Neural-network predictions for known or invented materials (not calculations).

ML-DFT (r2SCAN) gives Zr2Ir5Pt [Pbam] a DOS(E<sub>F</sub>) of 0.509 per eV per atom.
ML-DFT (r2SCAN) predicts that the (010) surface of V3BiPbO8 [Cmm2] has a direction-averaged surface stress (tensile positive) of 0.48 N/m.
ML-DFT (r2SCAN) predicts that MgSb<sub>6</sub>Bi [C2/m, no. 12] has a DOS at the Fermi level (SOC included) of 0.373 per eV per atom.
ML-DFT (r2SCAN) predicts that La3ZrN4 [Fmm2] has a mean vibrational frequency of 249 cm⁻¹.
ML-DFT (r2SCAN) gives Pd<sub>8</sub>BiSe<sub>2</sub> [Cm, no. 8] a (ρλ)_max (worst transport axis) of 30.2 ×10⁻¹⁶ Ω m².
ML-DFT (r2SCAN) predicts that Zr<sub>2</sub>CuSi [I4<sub>1</sub>md, no. 109] has a product of resistivity and electron mean free path along the most favourable axis of 12.3 ×10⁻¹⁶ Ω m².
ML-DFT (r2SCAN) predicts that Mn<sub>5</sub>Mo<sub>4</sub>Rh [P4/mmm, no. 123] has a ratio of bulk to shear moduli (K/G) of 2.20.
ML-r2SCAN shifted to the HSE06 gap gives Au3ScS3 [R-3] an ordinary index n<sub>o</sub> at 589 nm (E ⊥ c) of 3.68.
ML-r2SCAN+rVV10 gives a neutral missing sulfur atom in Ba<sub>3</sub>Ca<sub>2</sub>Sb<sub>2</sub>S<sub>2</sub> [R-3m, no. 166] a ΔM<sub>tot</sub> per vacancy of 0.007 μB.
ML-DFT (r2SCAN) gives La3Rh4Zn2 [C2/m] a volume-specific absorption cross-section σ<sub>abs</sub>/V of a small sphere in H₂O (700–1350 nm) of 4.84 μm²/μm³.
ML-DFT (r2SCAN) predicts that GaSnF<sub>5</sub> [Immm, no. 71] has a transverse sound velocity of 2.31 km s⁻¹.
ML-DFT (r2SCAN) gives VBa<sub>3</sub>Co<sub>4</sub> [I4/mmm, no. 139] a logarithmic derivative of the magnetic moment with respect to volume of 0.74.
ML-r2SCAN+rVV10 gives Ba<sub>2</sub>NiZn [R3m, no. 160] an Im ε<sub>inter</sub> at ħω = 0.75 eV of 36.1.
ML-DFT (r2SCAN) predicts that V<sub>2</sub>Mo<sub>5</sub>Sb [Pbam, no. 55] has a DOS(E<sub>F</sub>) of 0.541 per eV per atom.
ML-DFT (r2SCAN) predicts that Y4AuCo2Zn [P2] has a universal anisotropy factor A<sub>U</sub> of 0.30.
ML-r2SCAN with HSE06's shift predicts that amorphous Hf76Al15Zr9 oxynitride with 22% N (remark: a learned potential made the glass; this method failed a lab check) has a refractive index at a wavelength of 633 nm of 2.227.